Machine-learning estimates, not calculations

a La (111) coating on Nb2C (0001) (anti-CdI2 structure) was studied in estimated r2SCAN+rVV10 (remark: this method has passed no lab check, and failed one on pairs that react), where its ideal work of separation equals 3 J m⁻².
cubic LaH2 (110) grown on cubic Pd3Sn (111) was studied in estimated r2SCAN+rVV10, where its ideal work of separation equals 1.9 J m⁻².